# Estimates from a network trained on simulations for known or invented materials (not calculations)

Compound & Symmetry & Case & Functional & Remark & Result \\
\hline
GeSeS & P42/nmc & S vacancy & an ML model of the study of a defect (r²SCAN+rVV10, against HSE06's band edges) & further charges may be stable & E_f(defect) at EF = (EV + EC)/2 for the most favorable chemical potentials 0.99 eV \\
La3AgTiS7 & P63, No. 173 & antisite S on the Ti sublattice, optimal growth conditions for forming the defect & ML-r²SCAN with HSE06 band edges & further charges may be stable & energy of defect formation with the Fermi level at the gap centre 1.68 eV \\
LaAgSnTe3 & P21/m & Ag vacancy, in the growth that favours it most & ML-r²SCAN+rVV10 with HSE06 band edges & further charges may be stable & energy of defect formation with the Fermi level at the gap centre 0.02 eV \\
SiS2 & P21/c, No. 14 & interstitial H, optimal growth conditions for forming the defect & ML-r²SCAN with HSE06 band edges & further charges may be stable & energy of defect formation with the Fermi level at the gap centre 1.68 eV \\
ZnSnP2 & I-42d, No. 122 & N-on-Sn substitution, optimal growth conditions for forming the defect & ML-r²SCAN with HSE06 band edges & further charges may be stable & energy of defect formation with the Fermi level at the gap centre 3.17 eV \\
ordered Sc2Se0.5S2.5 & C2/m, No. 12 & interstitial H, optimal growth conditions for forming the defect & ML-r²SCAN with HSE06 band edges & further charges may be stable & energy of defect formation with the Fermi level at the gap centre 0.12 eV \\
Ga3SbAs2 & Imm2, No. 44 & P-on-As substitution, optimal growth conditions for forming the defect & ML-r²SCAN+rVV10 with HSE06 band edges & further charges may be stable & energy of defect formation with the Fermi level at the gap centre 0.06 eV \\
Bi3Ga5O12 & Ia-3d, No. 230 & antisite Ga on the Bi sublattice, optimal growth conditions for forming the defect & ML-r²SCAN with HSE06 band edges & further charges may be stable & energy of defect formation with the Fermi level at the gap centre 1.74 eV \\
Na2CN2 & I4/mmm, No. 139 & N monovacancy, optimal growth conditions for forming the defect & ML-r²SCAN with HSE06 band edges & further charges may be stable & energy of defect formation with the Fermi level at the gap centre 0.47 eV \\
Ca2SnSe4 & I-4 & Sb on Sn's site, in the growth that favours it most & ML-r²SCAN+rVV10 with HSE06 band edges & further charges may be stable & energy of defect formation with the Fermi level at the gap centre 0.84 eV \\
Ti3SnO8 & P2, No. 3 & interstitial H & an ML model of the study of a defect (r²SCAN, against HSE06's band edges, with one trapped carrier's self-interaction removed) & further charges may be stable & E_f(defect) at EF = (EV + EC)/2 for the most favorable chemical potentials -0.56 eV \\
BiSc(BO3)2 & R-3, No. 148 & antisite Bi on the Sc sublattice, optimal growth conditions for forming the defect & ML-r²SCAN with HSE06 band edges & further charges may be stable & energy of defect formation with the Fermi level at the gap centre 0.46 eV \\
Sb3N5 & Cmcm & interstitial H & an ML model of the study of a defect (r²SCAN, against HSE06's band edges) & further charges may be stable & E_f(defect) at EF = (EV + EC)/2 for the most favorable chemical potentials -0.16 eV \\
InGa2AgSeS4 & P21 & interstitial Pd & an ML model of the study of a defect (r²SCAN+rVV10, against HSE06's band edges) & further charges may be stable & E_f(defect) at EF = (EV + EC)/2 for the most favorable chemical potentials 1.40 eV \\
BP & F-43m, No. 216 & Be-on-B substitution, optimal growth conditions for forming the defect & ML-r²SCAN with HSE06 band edges & further charges may be stable & energy of defect formation with the Fermi level at the gap centre 0.76 eV \\
Cu2HgGeS4 & Pmn21 & interstitial H & an ML model of the study of a defect (r²SCAN, against HSE06's band edges) & further charges may be stable & E_f(defect) at EF = (EV + EC)/2 for the most favorable chemical potentials 1.38 eV \\
NaErS2 & R-3m, No. 166 & Cr-on-Na substitution, optimal growth conditions for forming the defect & ML-r²SCAN with HSE06 band edges & further charges may be stable & energy of defect formation with the Fermi level at the gap centre 0.08 eV \\
Sr2NpO5 & C2/c & Si on Np's site, in the growth that favours it most & ML-r²SCAN with HSE06 band edges & further charges may be stable & energy of defect formation with the Fermi level at the gap centre 2.73 eV \\
ordered Mg0.5Zn0.5SiAs2 & P222, No. 16 & Zn monovacancy, optimal growth conditions for forming the defect & ML-r²SCAN with HSE06 band edges & further charges may be stable & energy of defect formation with the Fermi level at the gap centre 1.31 eV \\
CH5N3 & P212121, No. 19 & Te-on-N substitution, optimal growth conditions for forming the defect & ML-r²SCAN with HSE06 band edges & further charges may be stable & energy of defect formation with the Fermi level at the gap centre 3.57 eV \\
InP & F-43m, No. 216 & interstitial N & an ML model of the study of a defect (r²SCAN, against HSE06's band edges) & further charges may be stable & E_f(defect) at EF = (EV + EC)/2 for the most favorable chemical potentials 3.68 eV \\
TiCoAs & F-43m, No. 216 & O-on-As substitution & an ML model of the study of a defect (r²SCAN, against HSE06's band edges) & further charges may be stable & E_f(defect) at EF = (EV + EC)/2 for the most favorable chemical potentials 5.96 eV \\
CdZnSi2P4 & I-4 & As on Si's site & an ML model of the study of a defect (r²SCAN, against HSE06's band edges) & further charges may be stable & E_f(defect) at EF = (EV + EC)/2 for the most favorable chemical potentials 1.07 eV \\
CaGa2O4 & Pnma, No. 62 & F-on-O substitution, optimal growth conditions for forming the defect & ML-r²SCAN with HSE06 band edges & further charges may be stable & energy of defect formation with the Fermi level at the gap centre -0.16 eV \\
Y2Mg3P4 & P-3m1, No. 164 & antisite Y on the P sublattice, optimal growth conditions for forming the defect & ML-r²SCAN with HSE06 band edges & further charges may be stable & energy of defect formation with the Fermi level at the gap centre 2.74 eV \\
MgSiAsN & I212121 & interstitial Zn & an ML model of the study of a defect (r²SCAN, against HSE06's band edges) & further charges may be stable & E_f(defect) at EF = (EV + EC)/2 for the most favorable chemical potentials 2.90 eV \\
Pb5ThTi4O15 & Cmm2 & Th on Ti's site, in the growth that favours it most & ML-r²SCAN with HSE06 band edges & further charges may be stable & energy of defect formation with the Fermi level at the gap centre 0.89 eV \\
hexagonal CsCdBr3 & - & Se-on-Br substitution, optimal growth conditions for forming the defect & ML-r²SCAN+rVV10 with HSE06 band edges & further charges may be stable & energy of defect formation with the Fermi level at the gap centre 1.04 eV \\
InAl3As4 & P-43m & In on Al's site, in the growth that favours it most & ML-r²SCAN with HSE06 band edges & further charges may be stable & energy of defect formation with the Fermi level at the gap centre 0.01 eV \\
Sr2CaP2 & Ibam, No. 72 & interstitial H, optimal growth conditions for forming the defect & ML-r²SCAN+rVV10 with HSE06 band edges & further charges may be stable & energy of defect formation with the Fermi level at the gap centre 1.04 eV \\
Al2SiO5 & P-1, No. 2 & Zn-on-Al substitution, optimal growth conditions for forming the defect & ML-r²SCAN with HSE06 band edges & further charges may be stable & energy of defect formation with the Fermi level at the gap centre -0.01 eV \\
SnSe2 & P63/mmc & Ce on Sn's site, in the growth that favours it most & ML-r²SCAN+rVV10 with HSE06 band edges & further charges may be stable & energy of defect formation with the Fermi level at the gap centre 1.28 eV \\